Rough figures, taken from calculations and perturbed at random.

Note that the approximate r2SCAN+rVV10 with HSE06 band edges valence band offset of phosphorene with respect to Cu$_2$WS$_4$ for a vertical copper tungsten sulfide/phosphorene heterostructure of monolayers (remark: this method failed a lab check: barrier for holes) is about 0.75 eV.
[approximate r2SCAN+rVV10 with HSE06 band edges] The valence band offset of MoSeTe with respect to Mo$_{0.75}$W$_{0.25}$Te$_2$ for a vertical Mo$_{0.75}$W$_{0.25}$Te$_2$/MoSeTe heterostructure of monolayers (remark: this method failed a lab check: barrier for holes) is 0.2 eV.
What does approximate r2SCAN+rVV10 with HSE06 band edges give for the valence band offset of PbI$_2$ with respect to In$_2$Se$_3$-tet of a vertical In2Se3-tet/lead iodide heterostructure of monolayers (remark: this method failed a lab check: barrier for holes)? -1.84 eV.
For a vertical GeBi$_2$Te$_4$/platinum diselenide heterostructure of monolayers (remark: this method failed a lab check: barrier for holes), the approximate r2SCAN+rVV10 with HSE06 band edges valence band offset of PtSe$_2$ with respect to GeBi$_2$Te$_4$ is about -0.09 eV.
As for a vertical molybdenum disulfide/tungsten disulfide heterostructure of monolayers (remark: this method failed a lab check: barrier for holes), the valence band offset of WS$_2$ with respect to MoS$_2$ with approximate r2SCAN+rVV10 with HSE06 band edges comes out at 0.01 eV.
We consider a vertical zirconium trisulfide/hafnium nitride bromide heterostructure of monolayers (remark: this method failed a lab check: barrier for holes), for which the approximate r2SCAN+rVV10 with HSE06 band edges valence band offset of HfNBr with respect to ZrS$_3$ is -0.2 eV.
In this work, the valence band offset of phosphorene with respect to ZrS$_3$ for a vertical zirconium trisulfide/phosphorene heterostructure of monolayers (remark: this method failed a lab check: barrier for holes) at the approximate r2SCAN+rVV10 with HSE06 band edges level is about 1.57 eV.
Checked the approximate r2SCAN+rVV10 with HSE06 band edges valence band offset of GeSe with respect to HfS$_2$ for HfS2 on GeSe (remark: unreliable, as it has next to no gap; this method failed a lab check: barrier for holes) and got 1.91 eV.
If you need the valence band offset of Mo$_{0.5}$W$_{0.5}$Te$_2$ with respect to BiOCl for a vertical bismuth oxychloride/Mo$_{0.5}$W$_{0.5}$Te$_2$ heterostructure of monolayers (remark: this method failed a lab check: barrier for holes), approximate r2SCAN+rVV10 with HSE06 band edges gives about 3.07 eV.
At the approximate r2SCAN+rVV10 with HSE06 band edges level, the valence band offset of In$_2$Se$_3$-oct with respect to CdCl$_2$ for CdCl2 on In2Se3-oct (remark: this method failed a lab check: barrier for holes) is 2.1 eV.
Modelling a vertical tungsten sulfoselenide/PtTeSe heterostructure of monolayers (remark: this method failed a lab check: barrier for holes) with approximate r2SCAN+rVV10 with HSE06 band edges, one finds that the valence band offset of PtTeSe with respect to WSeS is about 0.08 eV.
Turning to a vertical hafnium triselenide/tin disulfide heterostructure of monolayers (remark: this method failed a lab check: barrier for holes), the approximate r2SCAN+rVV10 with HSE06 band edges valence band offset of SnS$_2$ with respect to HfSe$_3$ amounts to about -1.9 eV.
The approximate r2SCAN+rVV10 with HSE06 band edges valence band offset of MoS$_2$ with respect to LaOCl for a vertical lanthanum oxychloride/molybdenum disulfide heterostructure of monolayers (remark: this method failed a lab check: barrier for holes) is 1.9 eV.
For reference, the approximate r2SCAN+rVV10 with HSE06 band edges valence band offset of ZnPS$_3$ with respect to In$_2$Se$_3$-tet for In2Se3-tet on ZnPS3 (remark: this method failed a lab check: barrier for holes) is -1.45 eV.
We report the approximate r2SCAN+rVV10 with HSE06 band edges valence band offset of WS$_2$ with respect to ZrNBr for a vertical zirconium nitride bromide/tungsten disulfide heterostructure of monolayers (remark: this method failed a lab check: barrier for holes) as 1.57 eV.
